Surrogate-model predictions

compound; symmetry; case; functional; remark; result
4H-SiC; P63mc; B on C's site next to Cu on C's site; surrogate HSE06; shallow levels aren't counted; (2−/3−) CTL below the CBM 0.5 eV
indium gallium zinc oxide (InGaZnO4); #10; Se_O–Si_Zn center, modeled as an ordered alloy; estimated HSE06; shallow levels aren't counted; (4+/2+) CTL below the CBM 2.75 eV
wurtzite AlN; -; C_Al–Nb_Al center; ML-predicted HSE06; shallow levels aren't counted; (−/2−) CTL below the CBM 0.91 eV
alpha-quartz GeO2; #152; Mg_Ge–Be_i center; ML-predicted HSE06; shallow levels aren't counted; donor ionization energy (+/0) 3.56 eV
sinoite (Si2N2O); -; C_Si–Li_i center; ML-estimated HSE06; shallow levels aren't counted; (2−/3−) CTL below the CBM 0.07 eV
zinc-blende CdTe; -; I_Te–Mo_Cd center; ML-predicted HSE06; shallow levels aren't counted; (2+/+) CTL below the CBM 1.2 eV
ceria (CeO2); #225; Ni_Ce–v_O center; estimated HSE06; shallow levels aren't counted; (−/2−) CTL below the CBM 0.34 eV
HfO2; Pca21; Na on Hf's site next to Y on Hf's site; ML-estimated HSE06; shallow levels aren't counted; (−/2−) CTL below the CBM 4.8 eV
ZrSiO4; #141; Fe_Si–In_Si center; estimated HSE06; shallow levels aren't counted; (2+/+) CTL below the CBM 6.43 eV
2H-WS2; P63/mmc; Fe on W's site next to Zn on W's site; estimated HSE06; shallow levels aren't counted; (2−/3−) CTL below the CBM 0.38 eV
alpha-quartz SiO2; -; As_Si–Sc_Si center; ML-estimated HSE06; shallow levels aren't counted; donor ionization energy (+/0) 7.22 eV
zinc-blende SiGe; F-43m; S on Si's site next to a vacancy of Ge, an ordered alloy; estimated HSE06; shallow levels aren't counted; donor ionization energy (+/0) 0.95 eV
monoclinic ZrO2; -; Nb_Zr–P_Zr center; ML-estimated HSE06; shallow levels aren't counted; (−/2−) CTL below the CBM 0.64 eV
rhombohedral perovskite LaAlO3; -; In_La–Ta_Al center; ML-predicted HSE06; shallow levels aren't counted; (2+/+) CTL below the CBM 0.89 eV